A fitted model's guesses for known or invented materials.

SiO2/HfO2 (amorphous, oxide dipole layer with Sc/Tl = 75/25) / ML-r2SCAN (remark: a learned potential made the glass; this method failed a lab check; the HfO2 is largely crystalline) / ΔVth -0.397 V
Al5B5S3O24 (P2_1, monoclinic) / ML-r2SCAN / high-frequency dielectric constant 2.50
amorphous Lu21.6Al9.6Hf7.3O61.5 / ML-r2SCAN (remark: a learned potential made the glass) / static relative permittivity εr 14.4
amorphous Si62Ir38 oxide / ML-r²SCAN+rVV10 (remark: a learned potential made the glass) / energy of formation from the elements -2.45 eV atom⁻¹
diamond(001)–Au2Bi interface / ML-r2SCAN / γ_int 4.47 J/m2
β-Al1.25In0.5Ga0.25O3/β-Al0.75In0.25GaO3, pseudomorphic on β-Al0.75Ga1.25O3(010) / an ML model of a dielectric-dependent hybrid + spin-orbit coupling (remark: this method failed a lab check) / conduction band lineup (β-Al0.75In0.25GaO3 measured from β-Al1.25In0.5Ga0.25O3) 0.17 eV
indium gallium bismuth oxide In32GaBi31O (Pm, monoclinic) / ML-r²SCAN+rVV10 / bulk modulus B0 33.9 GPa
cubic GaN(110) deposited on cubic MgAg(110) / ML-r²SCAN+rVV10 (remark: this method failed a lab check) / interface separation energy 1.79 J/m2